Surrogate-model predictions

At the estimated r²SCAN+rVV10 level, the P42/mnm CrO2 (110)/I41md NbAs (001) interface shows a work of interfacial separation of 3.67 J/m^2.
At the estimated r²SCAN+rVV10 level, Pm-3m SrTl(110) on Fm-3m Rh(111) shows a work of interfacial separation of 2.84 J/m^2.
According to estimated r²SCAN+rVV10, the Pnma Pt2Ge3 (001)/P63/mmc Lu (10-10) interface has a work of interfacial separation of 4.08 J/m^2.
At the estimated r²SCAN+rVV10 level, the Pmc21 AlGaN2 (010) [wurtzite (10-10)]/I41/amd ScVO4 (100) interface shows a work of interfacial separation of 0.75 J/m^2.
At the estimated r²SCAN+rVV10 level, the C2/m Hf2Te (100)/P63mc AlN (11-20) interface (remark: this method failed a lab check: work of separation) shows a work of interfacial separation of 1.35 J/m^2.
According to estimated r²SCAN+rVV10, the P4/mmm NbIr (110)/Cmce CoGe2 (201) interface has a work of interfacial separation of 4.07 J/m^2.
At the estimated r²SCAN+rVV10 level, I-4 Cu2ZnSnS4(100) on R-3m CdCN2(01-12) shows a work of interfacial separation of 0.34 J/m^2.
According to estimated r²SCAN+rVV10, the Pna21 MgGeN2 (010)/Pbcn CaNb2O6 (100) interface has a work of interfacial separation of 1.55 J/m^2.
At the estimated r²SCAN+rVV10 level, the Pm-3m YPt3 (100)/Fm-3m PtSn2 (111) interface shows a work of interfacial separation of 2.74 J/m^2.
At the estimated r²SCAN+rVV10 level, the F-43m AlAs (110)/P4/nmm LaCuOSe (100) interface shows a work of interfacial separation of 0.76 J/m^2.
At the estimated r²SCAN+rVV10 level, the Cmcm Fe3Al2Si4 (001)/Fm-3m BaSe (100) interface (remark: this method failed a lab check: work of separation) shows a work of interfacial separation of 0.99 J/m^2.
At the estimated r²SCAN+rVV10 level, P63/mmc MnAs(10-10) on Fm-3m Ir(110) shows a work of interfacial separation of 3.78 J/m^2.
According to estimated r²SCAN+rVV10, the I41md TaAs (001)/Pm-3m Cu3Au (110) interface has a work of interfacial separation of 3.74 J/m^2.
At the estimated r²SCAN+rVV10 level, the I4/m Ba2CaWO6 (001)/F-43m ZnSe (110) interface shows a work of interfacial separation of 0.72 J/m^2.
At the estimated r²SCAN+rVV10 level, the Im-3m Ir3Ge7 (100)/Fm-3m TbTe (100) interface shows a work of interfacial separation of 1.46 J/m^2.
At the estimated r²SCAN+rVV10 level, the P63/mmc Pt2Si3 (10-10)/P4/nmm NdOCl (001) interface (remark: this method failed a lab check: work of separation) shows a work of interfacial separation of 0.37 J/m^2.